Surrogate-model predictions

When a nearest-neighbor pair of an extra, interstitial N atom and a missing Hf atom in monoclinic HfO2 (space group P21/c) is calculated with estimated HSE06 (remark: shallow levels aren't counted), the ε(-5/-7) above the valence band maximum is 4.33 eV.